Predictions of a model fitted to DFT for real and hypothetical materials (not simulated directly)

We ran ML-HSE06 + spin-orbit coupling on InAs/In0.1875Al0.8125Sb on InP0.5625Sb0.4375(110) (remark: this method failed a lab check) and found that its conduction band offset Ec(In0.1875Al0.8125Sb) − Ec(InAs) is 1.48 eV.

When ZnMoAsP (R-3m) is calculated with ML-r2SCAN, quasi-harmonic to first order, the r²SCAN orientation-averaged coefficient of linear thermal expansion at 300 K is 10.3 ppm/°C.

When Al0.3125Ga0.6875As/ZnS0.625Te0.375 on GaAs(001) is calculated with ML-HSE06 + spin-orbit coupling (remark: this method failed a lab check), the valence band offset Ev(Al0.3125Ga0.6875As) − Ev(ZnS0.625Te0.375) is 0.33 eV.

We ran ML-r2SCAN on Ag2Ga2W3TeO16 (P2) and found that its electronic part of the relative permittivity at the r²SCAN level is 4.92.

We ran ML-r2SCAN with HSE06 band edges on NbNi3 on InAlP2(001) (remark: this method failed a lab check) and found that its Schottky barrier height for electrons is 1.10 eV.

When a SrTi electrode on a-Al2O3 is calculated with ML-r2SCAN (remark: a learned potential made the glass; this method failed a lab check), the effective work function (EWF) is 3.26 eV.

When Cs4Cd2SnGe (Amm2) is calculated with ML-HSE06, the estimated energy band gap is 0.63 eV.

We ran ML-r2SCAN on Sr18NiTi6Si2O36 (Fmmm) and found that its modulus of rigidity is 82 GPa.

We ran ML-r2SCAN+rVV10 with HSE06 band edges on the ZnTe (100) (F-43m)/KNbO3 (100) (Amm2) heterointerface and found that its valence band offset Ev(ZnTe) − Ev(KNbO3) is 2.94 eV.

When the Ba0.5Pb0.5Sn0.5Ti0.5O3/LaInO3 interface on a (001) Ba0.5Pb0.5SnO3 substrate is calculated with an ML model of a dielectric-dependent hybrid + spin-orbit coupling (remark: this method failed a lab check), the conduction band offset Ec(LaInO3) − Ec(Ba0.5Pb0.5Sn0.5Ti0.5O3) is 0.69 eV.

When MgSeO4·H2O (C2/c) is calculated with ML-r2SCAN+rVV10, the estimated energy band gap is 4.65 eV.

When an Os (0001)/ilmenite-type ZnTiO3 (10−14) stack is calculated with ML-r2SCAN+rVV10 with HSE06 band edges, the Schottky barrier height for electrons is 1.64 eV.

When the In0.8125Ga0.1875As/AlAs interface on a (001) GaAs substrate is calculated with ML-HSE06 + spin-orbit coupling (remark: this method failed a lab check), the valence band offset Ev(In0.8125Ga0.1875As) − Ev(AlAs) is 0.84 eV.

We ran ML-r2SCAN+rVV10 on RbH (110) (Fm-3m) grown on CdSe (10-10) (P63mc) (remark: this method failed a lab check) and found that its work of separation is 0.83 J m-2.

We ran ML-HSE06 on LaSc8Ge2S8 (P2/m) and found that its estimated energy band gap is 0.00 eV.

We ran ML-HSE06 on Cl on O's site in BaSi2O5 (Pnma) (remark: further charges may be stable) and found that its E(+1/0) - E_VBM is 5.06 eV.

We ran ML-r2SCAN+rVV10 with HSE06 band edges on ML antimonene on a Hf (0001) electrode (remark: this method failed a lab check) and found that its Schottky barrier height for electrons is 0.81 eV.

When RhGeZn6 (P4/mmm) is calculated with ML-r2SCAN, the modulus of rigidity is 36.6 GPa.

We ran ML-HSE06 on CsSr4SbTe3 (P3m1) and found that its estimated energy band gap is 1.91 eV.

When AgRhZn (Cm) is calculated with ML-r2SCAN, the ħω_p is 4.85 eV.

We ran ML-r2SCAN+rVV10 with HSE06 band edges on Sb (0001) (R-3m) on top of Zn2SnO4 (101) (Imma) [spinel (111)] (remark: this method failed a lab check) and found that its Schottky barrier height for electrons is 0.67 eV.

When the iridium–nickel anti-site defect pair in Ra2NiIrO6 (P-1) (charge: 0) is calculated with ML-r2SCAN+U, the formation energy of a close antisite pair is 2.74 eV.

When GeSeO4 (Cmcm) is calculated with ML-r2SCAN+U, the electron effective mass m* is 0.51 m₀.

We ran ML-HSE06 + spin-orbit coupling on GaSb/In0.5625Al0.4375As0.6875P0.3125 on GaSb(001) (remark: this method failed a lab check) and found that its conduction band offset Ec(In0.5625Al0.4375As0.6875P0.3125) − Ec(GaSb) is -0.25 eV.